{"formula": "Pm-3m YbIn(100) on Im-3m W(100), fit 2", "xc": "ML-r²SCAN+rVV10", "remark": "this method failed a lab check", "work of separation [J/m²]": 3.60}
{"formula": "tetragonal Ta2Si (112)/orthorhombic FeP2 (101)", "xc": "ML-r²SCAN+rVV10", "remark": "this method failed a lab check", "work of separation [J/m²]": 4.11}
{"formula": "cubic Rh2P (111)/tetragonal BaHfN2 (001)", "xc": "ML-r²SCAN+rVV10", "remark": "this method failed a lab check", "work of separation [J/m²]": 1.29}
{"formula": "tetragonal La2O2Te (101)/cubic InAs (110)", "xc": "ML-r²SCAN+rVV10", "remark": "this method failed a lab check", "work of separation [J/m²]": 0.43}
{"formula": "Cmcm V2B3(111) on P4/mbm Nb3Si2(100), fit 2", "xc": "ML-r²SCAN+rVV10", "remark": "this method failed a lab check", "work of separation [J/m²]": 3.89}
{"formula": "Pmmn Ag3Sn(100) on Fd-3m LaNi2(111)", "xc": "ML-r²SCAN+rVV10", "remark": "this method failed a lab check", "work of separation [J/m²]": 2.23}
{"formula": "rhombohedral SnSb2Te4 (0001)/cubic In2O3 (100)", "xc": "ML-r²SCAN+rVV10", "remark": "this method failed a lab check", "work of separation [J/m²]": 0.84}
{"formula": "R-3m PdCoO2(01-12) on R3m BaTiO3(11-20)", "xc": "ML-r²SCAN+rVV10", "remark": "this method failed a lab check", "work of separation [J/m²]": 1.01}